Surrogate-model predictions

estimated HSE06 gives Nb on the B sublattice paired with O substituting for N at nearest-neighbour distance in bulk hexagonal BN a binding energy of the neutral pair of 2.75 eV.
surrogate HSE06 predicts that a single Te atom replacing N next to W occupying one Al site in wurtzite AlN (P63mc) has an energy gain upon Te_N(0) + W_Al(-1) → Te_N–W_Al(-1) of 2.36 eV.